# Predictions of a model fitted to DFT for real and hypothetical materials (not calculations)

The (311) face of Bi<sub>2</sub>Mg<sub>6</sub>AsN in Fm-3m, No. 225 was studied in an ML model of the study of adsorption in HSE06+D4 (starting from r2SCAN+rVV10's structures), where its adsorption energy of O by HSE06+D4 equals -1.01 eV.